Neural-network predictions (not first-principles results).

When trigonal Re2SiO6 (P-31m) is calculated with ML-r2SCAN+U, the energy of formation is -1.98 eV/atom. We ran ML-r2SCAN+rVV10 on cubic GaAs(110) on tetragonal Cu2CdGeTe4(001) (remark: this method failed a lab check) and found that its work of separation is 0.38 J/m². When the GaN(0001)/CrPt3 interface is calculated with ML-r2SCAN, the interface energy is 1.15 J/m². We ran ML-r2SCAN+rVV10 on orthorhombic W2C(111) on cubic SrO(100) (remark: this method failed a lab check) and found that its work of separation is 1.76 J/m². We ran ML-r2SCAN on tetragonal IrMg2BaS (P4/mmm) and found that its plasma frequency is 3.69 eV. We ran ML-HSE06 + SOC on the ZnS1−xSex (x = 0.875)/InxGa1−xAs (x = 0.4375) heterojunction on Si0.4375Ge0.5625(001) (remark: this method failed a lab check) and found that its electron barrier from the first layer into the second is -0.45 eV. When Cl on O's site in LiTaO2 (P63/mmc) is calculated with ML-HSE06 (remark: further charges may be stable), the transition level above valence band (0/-1) is 2.23 eV. When KEuMg2ScIr (R-3m) is calculated with ML-r2SCAN, the estimated band gap is 0.00 eV. When Tl3Al on top of a-HfO2 is calculated with ML-r2SCAN (remark: a learned potential made the glass; this method failed a lab check), the effective work function is 3.63 eV. When hexagonal Ru(10-10) on cubic CaO(100) is calculated with ML-r2SCAN+rVV10 with HSE06 band edges (remark: this method failed a lab check), the electron barrier is 2.35 eV. We ran ML-HSE06 + SOC on the GaP/GaAs1−xPx (x = 0.9375) heterojunction on AlAs0.25Sb0.75(001) (remark: this method failed a lab check) and found that its hole barrier from the first layer into the second is -0.01 eV. We ran ML-r2SCAN on trigonal BiAu8Ca3 (P3m1) and found that its energy of formation is -0.58 eV/atom. When C on N's site in Zr2(CN2)N2 (P-1) is calculated with an ML model of the study of a defect (r2SCAN, against HSE06's band edges, with one trapped carrier's self-interaction removed) (remark: further charges may be stable), the defect's formation energy in mid-gap, under the growth that favours it is 2.17 eV. We ran ML-r2SCAN on Zr2TaAl2FeNi14 (Cm) and found that its estimated band gap is 0.00 eV. We ran ML-r2SCAN+rVV10 on I4/mmm Pt2Si(101) on P-3m1 La2O3(0001) (remark: this method failed a lab check) and found that its work of separation is 1.09 J/m². We ran ML-HSE06 on monoclinic PaNa2Te3 (C2/m) and found that its estimated band gap is 2.16 eV.